Estimates, from a fitted model

For each compound: ML-estimated bulk modulus B [gigapascals]; ML-estimated shear modulus [GPa]
V2ZrLa6O16: 100, 47
Nb2O9Pb3Zn: 110, 49
Fe3CeSi [P4mm]: 110, 54
Li2IrSe3: 52, 26
CaNiZr2O6: 160, 90
CaNi2Sb2: 80, 28
ZnI2O8: 37, 24
Pr2Ti2O7: 170, 80
NaEuCo4As4: 55, 39
Zr3GeN: 160, 100
Ti0.9682Co0.0098Nb0.1Al0.922: 110, 67
CaPb0.4Mn0.6GeS5: 43, 19
Mn0.2Ba0.8LiF3: 65, 34
Eu2HoSi3: 64, 45
NbGe [P213]: 170, 90
Ga2O: 64, 35
Zr7LaS12: 80, 43
CeNiAl2: 90, 45
Ge7Ru3: 160, 71
Ir2Ba3O7: 120, 43
CuFe2Se4: 67, 23
BaSnP2 [I-42d]: 46, 23
RuPb2SrO6: 90, 39
EuMn4In12: 62, 33